Estimated by a model fitted to DFT

When Zn2SnO4(001) [spinel (100)] covered by NaMgAs(101) is calculated with ML-estimated r2SCAN+rVV10, the ideal work of separation (W_sep) is 1.7 J/m2.

When I41/a CaMoO4(112) on P42/nmc HfO2(100) is calculated with ML-estimated r2SCAN+rVV10, the ideal work of separation (W_sep) is 1 J/m2.

When CoSn2(101) covered by Ni2Si(001) is calculated with ML-estimated r2SCAN+rVV10, the ideal work of separation (W_sep) is 2.5 J/m2.

We ran ML-estimated r2SCAN+rVV10 on Pt(111) covered by HfB12(110) and found that its ideal work of separation (W_sep) is 5.1 J/m2.

When Ca3WO6(010) covered by YB2(11-20) is calculated with ML-estimated r2SCAN+rVV10 (remark: this method failed a lab check: work of separation), the ideal work of separation (W_sep) is 2.4 J/m2.

When AlInAs2(100) [zincblende (110)] covered by PdAs2(100) is calculated with ML-estimated r2SCAN+rVV10 (remark: this method failed a lab check: work of separation), the ideal work of separation (W_sep) is 1.3 J/m2.

We ran ML-estimated r2SCAN+rVV10 on Ba3In2O6(001) covered by ZrC(100) (remark: this method failed a lab check: work of separation) and found that its ideal work of separation (W_sep) is 1 J/m2.

We ran ML-estimated r2SCAN+rVV10 on Cmcm ZrSi2(001) on Fm-3m ThN(100) and found that its ideal work of separation (W_sep) is 2 J/m2.